Estimates for ideal, clean interfaces

1. TiO2 (112) (I41/amd)/NaTmS2 (10-14) (R-3m): ML-r²SCAN+rVV10 work of interfacial separation 0.86 J/m²
2. La2BiO2 (101) (I4/mmm)/Au (110) (Fm-3m): ML-r²SCAN+rVV10 work of interfacial separation 1.56 J/m²
3. Ta5B6 (010) (Cmmm)/WB2 (0001) (P63/mmc): ML-r²SCAN+rVV10 work of interfacial separation 6.53 J/m²
4. P21/m TaS3(10-2) on I-4 Ni3P(110): ML-r²SCAN+rVV10 work of interfacial separation 0.93 J/m²
5. TiB2 (10-11) (P6/mmm)/Ru2B3 (10-11) (P63/mmc): ML-r²SCAN+rVV10 work of interfacial separation 5.06 J/m²
6. ZnAl2O4 (111) (Fd-3m)/BiTaO4 (010) (Pnna): ML-r²SCAN+rVV10 work of interfacial separation 2.29 J/m²
7. P42/mnm MgF2(100) on Pm-3m Ca3PN(100): ML-r²SCAN+rVV10 work of interfacial separation 0.95 J/m²
8. YRh2 (100) (Fd-3m)/GaN (11-20) (P63mc): ML-r²SCAN+rVV10 (remark: this method failed a lab check: work of separation) work of interfacial separation 2.49 J/m²
9. Ir(111) on AlF3(01−12) (rhombohedral trifluoride structure): ML-r²SCAN+rVV10 (remark: this method failed a lab check: a work of adhesion's change between two substrates) work of separation (WoS) 0.35 J/m²
10. Ge (100) (Fd-3m)/Ba2CaWO6 (112) (I4/m): ML-r²SCAN+rVV10 work of interfacial separation 1.33 J/m²
11. P4/mmm FePt(100) on Fd-3m NdMg2(100): ML-r²SCAN+rVV10 work of interfacial separation 3.61 J/m²
12. NbAs (101) (I41md)/PtSi (100) (Pnma): ML-r²SCAN+rVV10 work of interfacial separation 3.19 J/m²
13. LaCu2 (0001) (P6/mmm)/Pa (110) (I4/mmm): ML-r²SCAN+rVV10 work of interfacial separation 3.26 J/m²
14. I4/mcm W2B(001) on F-43m ZnS(100): ML-r²SCAN+rVV10 (remark: this method failed a lab check: work of separation) work of interfacial separation 3.05 J/m²
15. Ba (110)/C (110) (diamond structure) stack: ML-r²SCAN+rVV10 (remark: this method failed its lab check) work of separation (WoS) 2.54 J/m²
16. PbSe (100) (Fm-3m)/Ge2Sb2Te5 (0001) (P-3m1): ML-r²SCAN+rVV10 work of interfacial separation 0.29 J/m²